- La8Te (C222): ML-r2SCAN (remark: without LO-TO splitting) highest Γ-point phonon frequency 127 cm-1
- O22 Re2 W5 (C2): ML-r2SCAN+U (remark: without LO-TO splitting) highest Γ-point phonon frequency 1107 cm-1
- Zn2MnAg (I4mm): ML-r2SCAN (remark: without LO-TO splitting) highest Γ-point phonon frequency 212 cm-1
- Ca5O4S (Immm): ML-r2SCAN+rVV10 (remark: without LO-TO splitting) highest Γ-point phonon frequency 478 cm-1
- Cu1 In1 Se4 Ti1 (I-4): ML-r2SCAN+rVV10 (remark: without LO-TO splitting) highest Γ-point phonon frequency 323 cm-1
- Dy1 H1 O2 (P2_1/m): ML-r2SCAN (remark: without LO-TO splitting) highest Γ-point phonon frequency 3775 cm-1
- Ra2Fe2O5 (C2/m): ML-r2SCAN (remark: without LO-TO splitting) highest Γ-point phonon frequency 699 cm-1
- N3 P1 Zn2 (Cmc2_1): ML-r2SCAN (remark: without LO-TO splitting) highest Γ-point phonon frequency 973 cm-1
- Ge1 In1 S3 (R-3): ML-r2SCAN+rVV10 (remark: without LO-TO splitting) highest Γ-point phonon frequency 406 cm-1
- Cs1 H4 Li1 N2 O6 S2 (P-1): ML-r2SCAN (remark: without LO-TO splitting) highest Γ-point phonon frequency 3488 cm-1
- Cs2 P1 Tl1 (Imm2): ML-r2SCAN+rVV10 (remark: without LO-TO splitting) highest Γ-point phonon frequency 270 cm-1
- O1 Ti3 (P6_322): ML-r2SCAN (remark: without LO-TO splitting) highest Γ-point phonon frequency 501 cm-1
- Li2GeO3 (C2/c): ML-HSE06 (remark: without LO-TO splitting) highest Γ-point phonon frequency 737 cm-1
- Mn1 O16 Ti7 (P2_1/m): ML-r2SCAN+rVV10 (remark: without LO-TO splitting) highest Γ-point phonon frequency 873 cm-1
- Ca7 Ge2 O17 Ti3 (C2/c): ML-r2SCAN (remark: without LO-TO splitting) highest Γ-point phonon frequency 850 cm-1
- Ba3Nd2Cu2GeO10 (C2/m): ML-r2SCAN (remark: without LO-TO splitting) highest Γ-point phonon frequency 721 cm-1